{"compound": "tetragonal C₂₄H₂₀BLa", "space_group": "#121", "method": "ML-r²SCAN+rVV10", "A^U": 1.3}
{"compound": "orthorhombic Y-Ni-In compound Y₄Ni₃In", "space_group": "#25", "method": "ML-DFT-r2SCAN", "A^U": 1.2}
{"compound": "tetragonal Y₂Mn₃In₃N (yttrium manganese indium nitride)", "space_group": "#115", "method": "ML-DFT-r2SCAN", "A^U": 0.24}
{"compound": "rhombohedral CdO₂ (cadmium oxide)", "space_group": "#166", "method": "ML-r²SCAN+U+rVV10", "A^U": 1.5}
{"compound": "YC3Ge", "space_group": "P4mm", "method": "ML-DFT-r2SCAN", "A^U": 8}
{"compound": "tetragonal Nb₇In₇Fe₃O₉F₁₆", "space_group": "#123", "method": "ML-r²SCAN+U", "A^U": 1.9}
{"compound": "Zr4PtGaN2", "space_group": "P-6m2", "method": "ML-DFT-r2SCAN", "A^U": 0.07}
{"compound": "monoclinic Tc-Nb-Mo compound TcNbMo", "space_group": "#12", "method": "ML-DFT-r2SCAN", "A^U": 0.3}